Estimates, from a fitted model

For each compound: ML-estimated mean atomic volume [Å³]; ML-estimated fusion temperature [K]; ML-estimated α_L [10⁻⁶/K]; ML-estimated bulk modulus [gigapascals]
Pr2Sn 31 1790 12.7 52
HoAg2Ge2 (I4/mmm, No. 139) 19.3 1385 15.2 89
NbAgS2O7 13.7 892 14.1 36.9
TaAs3O4F6 15.8 623 23.3 19.4
Ba2AsI 41 1558 21.8 25.4
Ni0.9Sb2Pt0.1O6 11.1 1708 6.1 197
Ce3As3Ir2 22 1913 10.7 100
KLi2Si17 19.0 1169 7.6 83
K3AuO2 23 950 28.4 29.7
SiBH6C3SeF5 12.2 356 28.8 9.5
YMoH3C5WO8 13.5 949 11.1 41.6
Tl2Re2BaO8 18.2 1072 20.7 27.6
PrHoCd3Si3O12 12.8 1745 7.0 131
Na6Nb4Fe2SO16 12.6 1293 13.3 95
V7PH5Cl2O2 10.8 1399 14.9 89
CoH2Pb2Cl3O2 17.6 764 20.2 34.0
O16Rb3V4Zn3 16.2 1092 18.8 38.3
EuNi10As6 13.8 1382 13.9 136
CeIO11Rh5 11.8 1615 8.8 176
Nb3P 16.3 2211 7.7 209
RbYSiS2O8 14.5 1178 16.5 45.8
Al5ZnP5H2O22 11.6 1249 7.6 81
Rb3MgPCl4O3 23 892 29.2 26.1
CeDyO3 15.0 2540 9.7 144
BaGd2CdO5 15.4 2063 11.7 113
IrC2 10.1 1833 4.6 276
TeSe7I2 31 577 27.7 17.3
Ni2MgAsP 14.1 1333 14.0 115
NaNiCO3F (P-6c2, No. 188) 11.0 1181 17.1 71
Ba5.95Sr0.05Ru2ON6 21 1372 16.2 58
CrSe3Si (R-3, No. 148) 22 1189 11.3 42.6
CdH4(ClO)2 13.6 567 23.9 22.3